Ag<sub>2</sub>CuZn in P4mm was studied in ML-DFT (r2SCAN), where its ω<sub>p</sub> equals 8.61 eV. amorphous Si80Zr9B7Ca4 oxide was studied in ML-DFT (r2SCAN) (remark: a learned potential made the glass), where its static relative permittivity equals 4.81. Within ML-DFT (r2SCAN), the (061) AlMg<sub>3</sub>Sm<sub>2</sub>SiPSe<sub>8</sub> surface in C222 is found to have a surface energy of 0.56 J m⁻². Within ML-DFT (r2SCAN), the (0001) Ta<sub>2</sub>Te<sub>3</sub> surface in R-3m is found to have an E<sub>ads</sub> of HCOO (r2SCAN) of -0.01 eV. Ge<sub>0.15</sub>Si<sub>0.42</sub>Se<sub>0.43</sub> glass was studied in ML-r2SCAN+rVV10 (remark: a learned potential made the glass), where its Young's modulus equals 40.5 GPa. Within ML-DFT (r2SCAN), Mn at infinite dilution in tungsten is found to have a solution energy relative to the elemental solute of 0.63 eV. Within ML-r2SCAN+rVV10, Na<sub>2</sub>GeRh<sub>2</sub>Se<sub>6</sub>S in I-4m2 is found to have a mean κ<sub>lat</sub> at 300 K with no phonon–isotope scattering (r2SCAN phonon BTE) of 1.29 W/(m·K). CsF in Pm-3m was studied in ML-DFT (r2SCAN), where its conduction-band effective mass equals 0.50 m₀. Within ML-r2SCAN+rVV10, Ge<sub>0.38</sub>As<sub>0.27</sub>Se<sub>0.35</sub> glass (remark: a learned potential made the glass) is found to have a mass density of 4.77 g cm⁻³. H<sub>23</sub>PdC<sub>21</sub>N<sub>5</sub>O<sub>12</sub> in P4mm was studied in ML-DFT (r2SCAN), where its optical permittivity ε<sub>opt</sub> equals 2.69. Within ML-r2SCAN+rVV10, the (01-11) Ge<sub>37</sub>As<sub>34</sub> surface in P3m1 is found to have a surface energy of 0.83 J m⁻². The (10-10) surface of Sc2Cu3Al in P63/mmc was studied in ML-DFT (r2SCAN), where its surface energy equals 1.62 J m⁻². Within ML-r2SCAN and r2SCAN+rVV10, K<sub>2</sub>N<sub>3</sub>I in P4/mbm is found to have an optical permittivity ε<sub>opt</sub> of 2.79. Within ML-DFT (r2SCAN), AuCuScAs in F-43m is found to have a shear modulus μ of 17.3 GPa. Within ML-r2SCAN+rVV10, Na(110) on Nb2O5(111) (B-type pentoxide structure) (remark: this method failed a lab check) is found to have an interface separation energy of 1.24 J m⁻². Within ML-r2SCAN+rVV10 with HSE06 band edges, Fm-3m HoAs(100) on P63/mmc BaAgP(10-10) (remark: this method failed a lab check; 4f levels left out) is found to have an electron injection barrier of 0.69 eV. The Sr_Sc + Sc_Sr antisite pair in ScSrGe in I4/mmm (charge: 0) was studied in ML-DFT (r2SCAN), where its formation energy of a close antisite pair equals 1.67 eV. Pa<sub>4</sub>Th<sub>4</sub>La<sub>3</sub>O<sub>22</sub> in P4/mmm was studied in ML-DFT (r2SCAN), where its incompressibility equals 183 GPa. Within ML-hybrid DFT (HSE06), RhErLa<sub>2</sub>O<sub>6</sub> in P2<sub>1</sub>/c (remark: 4f levels left out) is found to have a predicted band gap E<sub>g</sub> of 3.67 eV. Si<sub>0.56</sub>P<sub>0.24</sub>Y<sub>0.2</sub>O<sub>2.02</sub> glass was studied in ML-DFT (r2SCAN) (remark: a learned potential made the glass), where its static relative permittivity equals 5.92. Oxygen vacancy hopping in MoTaZn<sub>2</sub>O<sub>6</sub> in Amm2 (ion charge: -2, path: the easiest) was studied in ML-r2SCAN+U on a learned potential's paths, where its activation barrier for hopping equals 0.94 eV. Within an ML model of the study of adsorption in HSE06 (starting from r2SCAN's structures), the (110) Pd<sub>8</sub>Ge<sub>2</sub>As surface in C2/m is found to have an E<sub>ad</sub> of S using HSE06 of -1.02 eV. Fd-3m ZnGa2O4(100) on I-4 Cu2ZnSnS4(100), fit 2 was studied in ML-r2SCAN+rVV10 with HSE06 band edges, where its valence band discontinuity ΔE<sub>v</sub> (positive if higher in the film) equals -3.04 eV. Zn<sub>2</sub>HgMgO<sub>4</sub> in I-42m was studied in ML-DFT (r2SCAN), where its hole effective mass m<sub>p</sub>* equals 1.72 m₀.